Surrogate-model predictions

cubic ZrRu(110) on hexagonal LaBr3(10-10) was studied in ML-estimated r²SCAN+rVV10 (remark: this method failed a lab check: work of separation), where its work of separation (WoS) equals 0.72 J/m². Fm-3m Cu(110) on P63/mmc MnAs(10-11) was studied in ML-estimated r²SCAN+rVV10, where its work of separation (WoS) equals 2.34 J/m². Within ML-estimated r²SCAN+rVV10, orthorhombic RuB2(100) on body-centered cubic W(100) is found to have a work of separation (WoS) of 5.1 J/m². Within ML-estimated r²SCAN+rVV10, cubic Ir(100) on ferroelectric orthorhombic HfO2(100) (remark: this method failed a lab check: work of separation) is found to have a work of separation (WoS) of 1.9 J/m². Within ML-estimated r²SCAN+rVV10, cubic ZnTe(110) on orthorhombic RuAs2(101) is found to have a work of separation (WoS) of 0.96 J/m². W5Si3-type V5Si3(100) on tetragonal Mo5Si3(100) was studied in ML-estimated r²SCAN+rVV10, where its work of separation (WoS) equals 5.93 J/m². trigonal Ag2F(01-11) on ε-GaSe(0001) was studied in ML-estimated r²SCAN+rVV10 (remark: this method failed a lab check: work of separation), where its work of separation (WoS) equals 0.59 J/m². cubic GaSb(110) on orthorhombic Y3TaO7(100) was studied in ML-estimated r²SCAN+rVV10, where its work of separation (WoS) equals 0.71 J/m².